Estimated by a model fitted to DFT

C (Fd$\bar{3}$m), Si–Zn defect pair (SiC–ZnC) by ML-estimated HSE06 (remark: shallow levels aren't counted) -> transition level above valence band (-1/-2) 4.33 eV
monoclinic ZrO2 (P21/c), Fe on Zr's site next to a vacancy of Zr by estimated HSE06 (remark: shallow levels aren't counted) -> transition level above valence band (-2/-3) 2.21 eV
molybdenite (MoS$_2$) (P6$_3$/mmc), In–vacancy defect pair (InMo–VMo) by surrogate HSE06 (remark: shallow levels aren't counted) -> transition level above valence band (-1/-2) 0.45 eV
β-Si$_3$N$_4$ (P6$_3$/m), C–P defect pair (CSi–PN) by ML-HSE06 (remark: shallow levels aren't counted) -> transition level above valence band (0/-1) 3.95 eV
low quartz (SiO$_2$), Ga–N defect pair ($\mathrm{Ga_{Si}}$–$\mathrm{N_{i}}$) by estimated HSE06 -> binding energy (positive if they attract) (Fermi level at the valence band's top) 1.71 eV
4H-SiC (P6$_3$mc), B–Mg defect pair (BSi–MgSi) by ML-estimated HSE06 (remark: shallow levels aren't counted) -> transition level above valence band (+1/0) 0.13 eV
Si, F–Mn defect pair ($\mathrm{F_{i}}$–$\mathrm{Mn_{i}}$) by ML-estimated HSE06 -> binding energy (positive if they attract) (Fermi level at mid-gap) 0.87 eV
2H-WS2 (P63/mmc), Al on W's site next to Sn on W's site by surrogate HSE06 (remark: shallow levels aren't counted) -> transition level above valence band (-1/-2) 0.48 eV
Pt, migration of the $\mathrm{Cr_{Pt}}$–$\mathrm{V_{Pt}}$ pair by ML-predicted r2SCAN -> migration barrier 1.21 eV
zinc-blende SiGe (F-43m), N on Si's site next to P on Ge's site, an ordered alloy by estimated HSE06 -> binding energy (positive if they attract) (between neutral defects) 1.53 eV
AlN, As–Re defect pair (AsN–ReAl) by ML-HSE06 (remark: shallow levels aren't counted) -> transition level below conduction band (+3/+2) 4.97 eV
ferroelectric orthorhombic HfO$_2$, W–Be defect pair ($\mathrm{W_{Hf}}$–$\mathrm{Be_{i}}$) by ML-estimated HSE06 (remark: shallow levels aren't counted) -> transition level above valence band (-1/-2) 4.85 eV
LaAlO$_3$ (R$\bar{3}$c), S hopping between interstitial positions, rhombohedral, doubly positive by surrogate r2SCAN -> migration barrier 1.69 eV
ordered Hf$_{0.5}$Zr$_{0.5}$O$_2$ (Pc), Y–vacancy defect pair (YHf–VHf), an ordered alloy by ML-HSE06 -> binding energy (positive if they attract) (Y_Hf(-1) + v_Hf(0) → Y_Hf–v_Hf(-1)) 0.38 eV
wurtzite GaN (P63mc), As on N's site next to interstitial Cu by ML-HSE06 -> binding energy (positive if they attract) (Fermi level at the conduction band's bottom) 0.54 eV
c-BN, Be on B's site next to Cu on B's site by estimated HSE06 (remark: shallow levels aren't counted) -> transition level above valence band (-1/-2) 2.03 eV
GaP, Hf–Re defect pair (HfGa–ReGa) by ML-predicted HSE06 -> binding energy (positive if they attract) (Hf_Ga(+1) + Re_Ga(-1) → Hf_Ga–Re_Ga(0)) 0.52 eV
2H-WSe$_2$, Ge–In defect pair (GeW–InW) by estimated HSE06 -> binding energy (positive if they attract) (Ge_W(0) + In_W(-1) → Ge_W–In_W(-1)) 0.04 eV
AlAs, vanadium hopping between interstitial positions, doubly positive by surrogate r2SCAN -> migration barrier 1.68 eV
rutile GeO$_2$, Cd–vacancy defect pair (CdGe–VGe) by ML-predicted HSE06 -> binding energy (positive if they attract) (Cd_Ge(-2) + v_Ge(-3) → Cd_Ge–v_Ge(-5)) -1.21 eV
GaSb, Be–Co defect pair ($\mathrm{Be_{Ga}}$–$\mathrm{Co_{i}}$) by surrogate HSE06 -> binding energy (positive if they attract) (Be_Ga(-1) + Co_i(+1) → Be_Ga–Co_i(0)) 0.39 eV
ZnO, vacancy–Mn defect pair ($\mathrm{V_{O}}$–$\mathrm{Mn_{i}}$) by ML-estimated HSE06 (remark: shallow levels aren't counted) -> transition level above valence band (+2/+1) 1.66 eV
La$_2$O$_3$ (P$\bar{3}$m1), P hopping between interstitial positions, hexagonal, triply positive by estimated HSE06 -> migration barrier 1.81 eV
Al$_2$O$_3$ (R$\bar{3}$c), Ge hopping between interstitial positions, corundum, doubly positive by ML-estimated HSE06 -> migration barrier 2.41 eV